# A fitted model's guesses for known or invented materials (not calculations)

In0.0625Ga0.9375As/Si on In0.25Al0.75As(001)
functional: ML-HSE06 + SOC
remark: this method failed a lab check
valence band offset (In0.0625Ga0.9375As relative to Si): 0.1 eV

GaSb/InAs0.125P0.5625Sb0.3125 heterostructure, coherently strained to (110)-oriented In0.125Ga0.875Sb
functional: ML-HSE06 + SOC
remark: this method failed a lab check
valence band offset (GaSb relative to InAs0.125P0.5625Sb0.3125): 0.5 eV

InGaAs (In content 56.25%)/In0.125Al0.8125Ga0.0625As0.5Sb0.5 heterostructure, coherently strained to (001)-oriented InP
functional: ML-HSE06 + SOC
remark: this method failed a lab check
valence band offset (In0.5625Ga0.4375As relative to In0.125Al0.8125Ga0.0625As0.5Sb0.5): -0.1 eV

In0.3125Ga0.6875P/AlAs0.375P0.625 on GaAs(001)
functional: ML-HSE06 + SOC
remark: this method failed a lab check
valence band offset (In0.3125Ga0.6875P relative to AlAs0.375P0.625): 0.3 eV

SiGe (Ge content 90.625%)/SiGe (Ge content 34.375%) heterostructure, coherently strained to (001)-oriented GaAs
functional: ML-HSE06 + SOC
remark: this method failed a lab check
valence band offset (Si0.09375Ge0.90625 relative to Si0.65625Ge0.34375): 0.3 eV

Si0.84375Ge0.09375Sn0.0625/SiGe (Ge content 21.875%) heterostructure, coherently strained to (001)-oriented Si0.5Ge0.5
functional: ML-HSE06 + SOC
remark: this method failed a lab check
valence band offset (Si0.84375Ge0.09375Sn0.0625 relative to Si0.78125Ge0.21875): 0.0 eV

SiGe (Ge content 43.75%)/MgSSe (Se content 50%) heterostructure, coherently strained to (001)-oriented Si
functional: ML-HSE06 + SOC
remark: this method failed a lab check
valence band offset (Si0.5625Ge0.4375 relative to MgS0.5Se0.5): 2.0 eV

InGaAs (In content 6.25%)/Zn0.4375Mg0.5625S0.9375Te0.0625 heterostructure, coherently strained to (001)-oriented GaAs
functional: ML-HSE06 + SOC
remark: this method failed a lab check
valence band offset (In0.0625Ga0.9375As relative to Zn0.4375Mg0.5625S0.9375Te0.0625): 1.5 eV

SiGe (Ge content 68.75%)/AlGaSb (Al content 81.25%) heterostructure, coherently strained to (110)-oriented GaAs
functional: ML-HSE06 + SOC
remark: this method failed a lab check
valence band offset (Si0.3125Ge0.6875 relative to Al0.8125Ga0.1875Sb): -0.4 eV

In0.25Al0.75As0.125P0.875/AlP on InP(001)
functional: ML-HSE06 + SOC
remark: this method failed a lab check
valence band offset (In0.25Al0.75As0.125P0.875 relative to AlP): 0.1 eV

InGaSb (In content 12.5%)/GaSb heterostructure, coherently strained to (001)-oriented InAs
functional: ML-HSE06 + SOC
remark: this method failed a lab check
valence band offset (In0.125Ga0.875Sb relative to GaSb): 0.1 eV

In0.6875Al0.3125P0.8125Sb0.1875/In0.875Ga0.125As0.3125P0.6875 heterostructure, coherently strained to (001)-oriented InP
functional: ML-HSE06 + SOC
remark: this method failed a lab check
valence band offset (In0.6875Al0.3125P0.8125Sb0.1875 relative to In0.875Ga0.125As0.3125P0.6875): 0.1 eV